Estimates, from a fitted model

Table. ML-estimated stiffness coefficient C33 [GPa].
Ag3NaW2O8 is 100
As3Cs9Mo4S6Se11 is 30
GaAsSe4 is 42
Zr9As7 is 220
CdF is 110
GaCuCl2 (I-42d) is 53
tetragonal CoTe (P4/nmm) is 66
rhombohedral Fe0.46Cr1.54O3 (R-3c) is 330
Sr2Fe3Bi2WO12 is 170
hexagonal Ni3Mg (P6_3/mmc) is 250
HoRh2B2C is 320
MgAg2 is 100
RbAs(HO2)2 is 49
TbCl3O12 is 59
InCuO3 is 240
CePt3 is 240
Er2Cr5Cl21 is 34
Tm0.63Mn1.37O3 is 290
CaPr2S2F4 is 140
LaGa2N3 is 270
Ni0.75Cu0.25F2 is 170
LuMoO3 is 280
MgIn2 (P63/mmc) is 68
SnSiO4 is 300